None of the values below was calculated or measured; each is a machine-learned estimate of what the named method would yield. Some random noise has been added.

System: the V(110)/LiTaO3(10-10) (lithium niobate structure) boundary decorated with 1.3e15 atoms/cm² of O (remark: not checked against measurements); functional: ML-estimated r2SCAN; film-substrate work of separation (including relaxation, with the impurity remaining on the surface where it is more stable): 0.5 J/m².
The ML-estimated r2SCAN prediction for the interface segregation energy of an interface between LaGe and Si(001) containing Al at a site normally held by Si (remark: an idealized interface) is about -0.76 eV.
In the ML-estimated r2SCAN+rVV10 description of a layer of Cu(111) on a substrate of LiF(110) (rock salt structure) with 4.5 atoms/nm² of O sandwiched between them (remark: this method failed a lab check: a work of adhesion's change between two substrates), the relaxed work of separation is 0.5 J/m2.
With exchange and correlation described by ML-estimated HSE06, the binding energy (cost of moving the two defects far apart, all species neutral) for the nearest-neighbour configuration of Cr occupying one Cd site and the Se_Te substitutional defect in zinc-blende CdTe is 0.1 eV.
Applied to one Cr atom in place of a host Ge atom as a nearest neighbour of an extra Pd atom between lattice sites in SiGe, ordered as zinc blende (the real alloy is random), ML-estimated HSE06 gives the association energy (energy released on pairing, with all species neutral) as about 1.56 eV.
For a single InV defect in Ge with the S_i defect attached, the interstitial detachment energy (cost of moving the added interstitial far from the cluster, all species neutral) at the ML-estimated HSE06 level of theory is 3.3 eV.
Our ML-estimated r2SCAN estimate of the interfacial work of separation (both surfaces relaxed, impurity retained by the one that binds it more strongly) for Ti2N(101) (anti-rutile structure) coated with Ag(001), with B at 1/2 monolayer coverage at the boundary (remark: not checked against measurements) is 2.17 J/m².
What does ML-estimated r2SCAN give for the relaxed separation work of the Cr(110)/VN(110) (rock salt structure) stack with 11.3 atoms of H per square nanometre between the layers (remark: not checked against measurements)? 2.39 J/m².
Within the ML-estimated HSE06 approximation, the binding energy (cost of moving the two defects far apart, all species neutral) for the Sb_Ge substitutional defect and Y on a host lattice site side by side in germanium takes the value 2.0 eV.
For the relaxed film-substrate work of separation for CuAu(101)/Nb2C(01-11) (anti-CdI2 structure) with Ti at a dose of 7.5e14 cm^-2 between film and substrate (remark: not checked against measurements), the ML-estimated r2SCAN value is 3.1 J/m2.
Result for SiGe, ordered as zinc blende (the real alloy is random) with the N_i defect sitting right next to S at a site normally held by Si, ML-estimated HSE06 level, binding energy (cost of moving the two defects far apart, all species neutral): 1.3 eV.
